compound	space group	system	method	remark	result
Ca4SiN4	P21/c	P dopant on a Si site	ML-r2SCAN with HSE06 band edges	further charges may be stable	(0/+1) thermodynamic transition level above the valence band edge 2.44 eV
S solute in Pt at 600 K	-	-	ML-r²SCAN	-	grain boundary segregation free energy -1.21 eV
NaHoTe2	R-3m	(10-11) surface	ML-r2SCAN+rVV10	4f levels left out	ionization energy 4.91 eV
BePtBr6	P-1	-	ML-HSE	-	estimated electronic band gap 2.29 eV
MgPt2Si	Cc	-	ML-HSE	-	estimated electronic band gap 0.00 eV
NbN(100)–single-layer PbI2 interface	-	-	ML-r2SCAN+rVV10 with HSE06 band edges	this method failed a lab check	electron Schottky barrier 0.09 eV
rhombohedral LaAlO3(01-12) on top of Bi2MoO6(100)	-	-	ML-r2SCAN+rVV10 with HSE06 band edges	-	valence-band offset (LaAlO3 minus Bi2MoO6) 0.60 eV
Tl(10-10)–single-layer Bi2Te3 interface	-	-	ML-r2SCAN+rVV10	-	ideal work of separation (unrelaxed) 0.45 J/m²
amorphous Ge41S41Ga18	-	-	ML-r2SCAN+rVV10	a learned potential made the glass	energy of formation -0.26 eV per atom
Dy5Al3O12	Ia-3d	-	ML-r²SCAN	-	G 86 GPa
CuGeAlTe3	Cm	Al vacancy, growth conditions giving the lowest defect formation energy	ML-r2SCAN+rVV10 with HSE06 band edges	further charges may be stable	formation energy ΔEf with the Fermi level at the center of the bandgap 0.43 eV
ZrMo2 on 3C-SiC(001)	-	-	ML-r2SCAN with HSE06 band edges	this method failed a lab check	electron Schottky barrier 0.42 eV